{"compound": "interface of NaTaO₃ with NaSbO₃ (substrate: AgNbO₃(001))", "method": "an ML model of a dielectric-dependent hybrid + spin-orbit coupling", "remark": "this method failed a lab check", "hole barrier from the first layer into the second [eV]": 0.4}
{"compound": "interface of LaScO₃ with SrSn₀.₇₅Zr₀.₂₅O₃ (substrate: PrScO₃(001))", "method": "an ML model of a dielectric-dependent hybrid + spin-orbit coupling", "remark": "this method failed a lab check", "hole barrier from the first layer into the second [eV]": 0.6}
{"compound": "interface of Ba₀.₅Ca₀.₅Hf₀.₂₅Sn₀.₇₅O₃ with BiInO₃ (substrate: KTaO₃(001))", "method": "an ML model of a dielectric-dependent hybrid + spin-orbit coupling", "remark": "this method failed a lab check", "hole barrier from the first layer into the second [eV]": -1.5}
{"compound": "interface of BaTiO₃ with BiLuO₃ (substrate: BaSnO₃(001))", "method": "an ML model of a dielectric-dependent hybrid + spin-orbit coupling", "remark": "this method failed a lab check", "hole barrier from the first layer into the second [eV]": -0.6}
{"compound": "interface of β-In₀.₂₅Al₀.₇₅GaO₃ with β-Al₁.₂₅In₀.₅Ga₀.₂₅O₃ (substrate: β-AlIn₀.₅Ga₀.₅O₃(2̄01))", "method": "an ML model of a dielectric-dependent hybrid + spin-orbit coupling", "remark": "this method failed a lab check", "hole barrier from the first layer into the second [eV]": 0.0}
{"compound": "interface of β-Al₁.₅In₀.₂₅Ga₀.₂₅O₃ with β-Al₁.₂₅In₀.₅Ga₀.₂₅O₃ (substrate: β-AlIn₀.₂₅Ga₀.₇₅O₃(2̄01))", "method": "an ML model of a dielectric-dependent hybrid + spin-orbit coupling", "remark": "this method failed a lab check", "hole barrier from the first layer into the second [eV]": -0.3}
{"compound": "KNbO3/K0.5Ag0.5Ta0.5Sb0.5O3 on KTa0.5Nb0.5O3(001)", "method": "an ML model of a dielectric-dependent hybrid + spin-orbit coupling", "remark": "this method failed a lab check", "hole barrier from the first layer into the second [eV]": 0.2}
{"compound": "interface of AgNb₀.₂₅Ta₀.₇₅O₃ with SrSnO₃ (substrate: KNbO₃(001))", "method": "an ML model of a dielectric-dependent hybrid + spin-orbit coupling", "remark": "this method failed a lab check", "hole barrier from the first layer into the second [eV]": 1.2}
{"compound": "interface of Na₀.₅K₀.₅SbO₃ with CaTiO₃ (substrate: KTaO₃(001))", "method": "an ML model of a dielectric-dependent hybrid + spin-orbit coupling", "remark": "this method failed a lab check", "hole barrier from the first layer into the second [eV]": -0.6}
{"compound": "interface of BaSnO₃ with SrHfO₃ (substrate: LaScO₃(001))", "method": "an ML model of a dielectric-dependent hybrid + spin-orbit coupling", "remark": "this method failed a lab check", "hole barrier from the first layer into the second [eV]": -0.1}
{"compound": "Ba0.5Sr0.5Sn0.5Ti0.5O3/PbTiO3 on KTaO3(001)", "method": "an ML model of a dielectric-dependent hybrid + spin-orbit coupling", "remark": "this method failed a lab check", "hole barrier from the first layer into the second [eV]": -1.4}
{"compound": "interface of SrGe₀.₇₅Zr₀.₂₅O₃ with KTaO₃ (substrate: YGaO₃(001))", "method": "an ML model of a dielectric-dependent hybrid + spin-orbit coupling", "remark": "this method failed a lab check", "hole barrier from the first layer into the second [eV]": 0.2}